crystal  space group  functional  heat of formation [eV/atom]
rhombohedral SnGeS2  R3m  ML-r2SCAN+rVV10  -0.31
tetragonal AuInTe2  P-4m2  ML-r2SCAN  -0.27